1. cubic TaN (100)/PbBr2 (001): ML-r²SCAN+rVV10 (remark: this method failed a lab check) work of separation (WoS) 0.8 J m-2
2. Ni3Sn4 (001)/Sr3V2O8 (0001): ML-r²SCAN+rVV10 (remark: this method failed a lab check) work of separation (WoS) 0.7 J m-2
3. Im-3m Mo(100) on F-43m InP(110): ML-r²SCAN+rVV10 (remark: this method failed a lab check) work of separation (WoS) 3.2 J m-2
4. I4/mmm CaO2(001) on P4/nmm AcOBr(001): ML-r²SCAN+rVV10 (remark: this method failed a lab check) work of separation (WoS) 0.3 J m-2
5. HfO2 (010) [Pbca]/TaNi2 (001): ML-r²SCAN+rVV10 (remark: this method failed a lab check) work of separation (WoS) 2.9 J m-2
6. ScPt (110)/Cs2SnCl6 (110): ML-r²SCAN+rVV10 (remark: this method failed a lab check) work of separation (WoS) 1.1 J m-2
7. Sr3As4 (010)/trigonal SiO2 (10-10): ML-r²SCAN+rVV10 (remark: this method failed a lab check) work of separation (WoS) 1.8 J m-2
8. P4/nmm BiOBr(001) on P42/mnm GeO2(101): ML-r²SCAN+rVV10 (remark: this method failed a lab check) work of separation (WoS) 0.3 J m-2
9. Ti2AlC (0001)/ThIr5 (10-10): ML-r²SCAN+rVV10 (remark: this method failed a lab check) work of separation (WoS) 5.8 J m-2
10. P4/mmm MnIr(101) on P63/mmc WSe2(0001): ML-r²SCAN+rVV10 (remark: this method failed a lab check) work of separation (WoS) 1.1 J m-2
11. CoSi (100)/monoclinic BiVO4 (010): ML-r²SCAN+rVV10 (remark: this method failed a lab check) work of separation (WoS) 1.3 J m-2
12. trigonal SiO2 (10-10)/HfPdSn (100): ML-r²SCAN+rVV10 (remark: this method failed a lab check) work of separation (WoS) 2.4 J m-2
13. Co2MnSi (110)/YbIn (110): ML-r²SCAN+rVV10 (remark: this method failed a lab check) work of separation (WoS) 2.7 J m-2
14. Ru (0001)/La2TiO5 (001): ML-r²SCAN+rVV10 (remark: this method failed a lab check) work of separation (WoS) 1.4 J m-2
15. Co2MnSn (110)/Cu2ZnSnS4 (001), fit 2: ML-r²SCAN+rVV10 (remark: this method failed a lab check) work of separation (WoS) 1.8 J m-2
16. Si (110)/V2B3 (111): ML-r²SCAN+rVV10 (remark: this method failed a lab check) work of separation (WoS) 3.0 J m-2
17. cubic ZnS (110)/TaC (100): ML-r²SCAN+rVV10 (remark: this method failed a lab check) work of separation (WoS) 0.8 J m-2
18. Amm2 BaTiO3(100) on Cmcm ScGe2(001): ML-r²SCAN+rVV10 (remark: this method failed a lab check) work of separation (WoS) 1.5 J m-2
19. Na2Se (111)/BAs (111)B: ML-r²SCAN+rVV10 (remark: this method failed a lab check) work of separation (WoS) 0.6 J m-2
20. Pt2B (0001)/SiC2N4 (100), fit 4: ML-r²SCAN+rVV10 (remark: this method failed a lab check) work of separation (WoS) 1.3 J m-2
21. Pm-3m NbRh3(100) on Pnma GeSe(001): ML-r²SCAN+rVV10 (remark: this method failed a lab check) work of separation (WoS) 2.8 J m-2
22. CoAl (110)/Ca2SnO4 (101): ML-r²SCAN+rVV10 (remark: this method failed a lab check) work of separation (WoS) 1.5 J m-2
23. Pnma TiB(001) on R-3m KBiS2(10-14): ML-r²SCAN+rVV10 (remark: this method failed a lab check) work of separation (WoS) 2.3 J m-2
24. C2/c Y2MoO6(100) on Fm-3m NaCl(100), fit 2: ML-r²SCAN+rVV10 (remark: this method failed a lab check) work of separation (WoS) 0.6 J m-2